We used a machine-learned model to estimate what the named method would give for every value below; these are not calculations or measurements. Some random noise has been added.

According to surrogate DFT (r2SCAN), the interfacial work of separation for BaO (001) (rock salt type) covered first with a sheet density of 4.4e14 B atoms per cm² and then with Sn (100) (remark: not checked against measurements) equals about 1.3 J/m^2.
Surrogate r2SCAN+rVV10 relaxed work of adhesion for Rh (001) on ScPO4 (100) (zircon type) with 7.0e14 O atoms per square centimetre trapped beneath the film (remark: this method failed a lab check: a work of adhesion's change between two substrates): 0.97 J/m^2.
Property: relaxed work of separation (cost per unit area of detaching the film, with the impurity on the more favourable face); system: Ag (111)/WSi2 (001) (molybdenum disilicide type) with O at 0.42 monolayer coverage between film and substrate (remark: this method has passed no lab check, and failed one on pairs that react); surrogate r2SCAN+rVV10 value: 1.1 J/m^2.
Result for an interface holding 6.7 atoms/nm² of F between Co (0001) and La2SiO5 (100) (X1 oxyorthosilicate type) (remark: this method failed a lab check: a work of adhesion's change between two substrates), surrogate r2SCAN+rVV10 level, relaxed adhesion energy (work per area to split the interface, minimized over which surface keeps the impurity): 0.8 J/m^2.
Based on surrogate DFT (r2SCAN), the relaxed separation work for Sr (111)/Ta2C (01-11) (anti-CdI2 type) with P at 9.3 atoms per nm² between film and substrate (remark: not checked against measurements) is estimated at about 1.94 J/m^2.
For the TiN (001)/B-terminated MgB2 (0001) (aluminium diboride type) boundary decorated with 2.0e14 atoms/cm² of P (remark: not checked against measurements), surrogate DFT (r2SCAN) gives the work of adhesion (energy per area to part the interface into relaxed surfaces, leaving the impurity where the energy is lower) as 1.1 J/m^2.
When NiAl (110) bonded to B-terminated YB2 (0001) (aluminium diboride type) with O at 0.81 monolayer coverage in between (remark: this method has passed no lab check, and failed one on pairs that react) is treated with surrogate r2SCAN+rVV10, the work of separation (relaxed, with the impurity staying on whichever surface gives the lower energy) is 0.9 J/m^2.
System: the Ag (111)/RuO2 (110) (rutile type) interface after the addition of O at a coverage of 0.60 ML (remark: this method has passed no lab check, and failed one on pairs that react); functional: surrogate r2SCAN+rVV10; impurity-modified work of separation: 1.8 J/m^2.
Q: What is the surrogate DFT (r2SCAN) work of separation (relaxed, with the impurity staying on whichever surface gives the lower energy) for C-terminated WC (0001) (tungsten carbide type) coated with Ag (111), with Cl at an areal density of 11.7 nm^-2 at the boundary (remark: not checked against measurements)? A: 0.26 J/m^2.
The entry for Pd (111) on BeO (10-10) (wurtzite type) with 1.1e15 B atoms per square centimetre between them (remark: this method failed a lab check: a work of adhesion's change between two substrates) records the surrogate r2SCAN+rVV10 interfacial work of separation (both surfaces relaxed, impurity retained by the one that binds it more strongly) as 0.55 J/m^2.
For reference, the surrogate DFT (r2SCAN) work of separation (relaxed separated slabs minus the joined interface, per unit area, with the impurity on its preferred side) for the Re (0001)/YVO4 (100) (zircon type) boundary decorated with 7.9 Zr atoms per square nanometre (remark: not checked against measurements) is 2.29 J/m^2.
Here the work of separation (relaxed, with the impurity staying on whichever surface gives the lower energy) for the Zr (0001)/Ti-terminated TiB2 (0001) (aluminium diboride type) interface after the addition of 12.6 N atoms per square nanometre (remark: this method has passed no lab check, and failed one on pairs that react) is given by surrogate r2SCAN+rVV10 as 4.5 J/m^2.
The entry for a film of Sb (0001) on C-terminated W2C (110) (ζ-Fe2N type) with 3.3 atoms of H per square nanometre at the interface (remark: this method has passed no lab check, and failed one on pairs that react) records the surrogate r2SCAN+rVV10 relaxed film-substrate work of separation as 1.2 J/m^2.
At the surrogate DFT (r2SCAN) level, the relaxed work of separation (impurity left on the energetically preferred surface) for a layer of Cd (0001) on a substrate of Al-terminated Ti2AlN (0001) (211 MAX type) with a sheet density of 5.6e14 H atoms per cm² sandwiched between them (remark: not checked against measurements) is about 0.9 J/m^2.
